# Values estimated by a neural network for possibly hypothetical materials (not first-principles results)

[ML-HSE06 + SOC] AlSb/In0.5Al0.25Ga0.25As interface, coherently strained to (001)-oriented InSb0.375P0.625 (remark: this method failed a lab check): hole barrier from the first layer into the second layer = 0.1 eV
[ML-r2SCAN] (1 0 3) In7Pt9 surface (I4/mmm, #139): electron work function = 4.5 eV
[ML-r2SCAN] PtTa2Al (I4/mmm, #139): E_form = -0.6 eV per atom
[ML-r2SCAN] Ca3Co2Ga7 (P-1, #2): plasma frequency = 2.4 eV
[ML-r2SCAN] (0 0 1) NbWGePt3 surface (P4/nmm, #129): electron work function = 4.8 eV
[ML-HSE06] CdGeAsP (I212121, #24), point defect H(i) (remark: further charges may be stable): (0/+1) CTL above the VBM = 1.0 eV
[ML-r2SCAN] Bi2ZnZrO6 (P-1, #2): K_0 = 79 GPa
[ML-HSE06] (1 1 0) BaAl2Si4S12 surface (P4/mcc, #124), from the bulk band edges: ionisation energy = 5.9 eV
[ML-HSE06] Li10PbSi2O10 (C2/m, #12) (remark: without LO-TO splitting): ω_max(Γ) = 974 cm⁻¹
[ML-r²SCAN+U] Cu3WO5 (C2/m, #12): estimated VBM–CBM gap = 0.3 eV
[ML-r²SCAN with HSE06's shift] amorphous S28As22Te50 (remark: a learned potential made the glass; this method failed a lab check): estimated Tauc gap = 0.8 eV
[ML-r2SCAN] CsHfAs2S7 (C2, #5), T = 300 K: κ_lat without phonon-isotope scattering = 0.5 W/mK
[ML-r2SCAN] omega-hafnium metal, dilute limit of Mg doping: ΔH_sol (elemental solute reference) = 0.4 eV
[ML-r²SCAN with HSE06 band edges] Mg6Se5S (C2/m, #12), point defect Mn(Mg) (remark: further charges may be stable): (0/+1) CTL above the VBM = 0.6 eV
[ML-r2SCAN] Ni6IrPd (P4/mmm, #123): K_0 = 220 GPa
[ML-r2SCAN] (10-11) LaV3Se3 surface (P63/m, #176): surface energy σ = 0.8 J m⁻²